{"compound": "Ti4Se5", "space_group": "I4/mmm", "system": "selenium vacancy migration, path: the easiest", "method": "ML-r2SCAN on a learned potential's paths", "E_mig [eV]": 1.42}
{"compound": "LaIn3Cu8Sb2Pt4", "space_group": "P1", "method": "ML-HSE06", "predicted band gap [eV]": 0.00}
{"compound": "non-crystalline InO0.913N0.391", "method": "ML-r2SCAN with HSE06's shift", "remark": "a learned potential made the glass; this method failed a lab check", "predicted Tauc gap energy ET [eV]": 1.62}
{"compound": "GaAs1−xPx (x = 0.125)/GaAs1−xSbx (x = 0.25) interface grown on GaAs0.3125P0.6875(001)", "method": "ML-HSE06 with spin–orbit coupling", "remark": "this method failed a lab check", "conduction band offset ΔEc (positive if lower in GaAs0.875P0.125) [eV]": -0.14}
{"compound": "MoNi2Mg28Ca2K3O37", "space_group": "P-1", "method": "ML-r2SCAN+U", "electron band mass [m0]": 14.9}
{"compound": "interface between ErSi6 and InAlAs2(110)", "method": "ML-r2SCAN with HSE06 band edges", "remark": "this method failed a lab check; 4f levels left out", "n-type SBH [eV]": 0.51}
{"compound": "C10H18AgCl3O6", "space_group": "P-1", "method": "ML-r2SCAN+rVV10", "hole effective mass mp* [m0]": 9.7}
{"compound": "GaSb/InxAl1−xAs (x = 0.6875) interface grown on GaAs(001)", "method": "ML-HSE06 with spin–orbit coupling", "remark": "this method failed a lab check", "conduction band offset ΔEc (positive if lower in GaSb) [eV]": -0.31}
{"compound": "Sr4SnB2AsN5", "space_group": "P4/nmm", "system": "neutral N vacancy, N-rich", "method": "ML-r2SCAN", "defect formation energy [eV]": 2.60}
{"compound": "TiLi4GeO6", "space_group": "P1", "method": "ML-r2SCAN", "remark": "without LO-TO splitting", "top zone-centre optical mode [1/cm]": 749}
{"compound": "Fm-3m Pt(110) on P21 HfZrO4(001) [ferroelectric hafnia (100)]", "method": "ML-r2SCAN+rVV10 with HSE06 band edges", "remark": "this method failed a lab check", "n-type SBH [eV]": 2.29}
{"compound": "Zr", "space_group": "Im-3m", "system": "dilute Sc solute", "method": "ML-r2SCAN", "dissolution energy from the elemental solute [eV]": 0.16}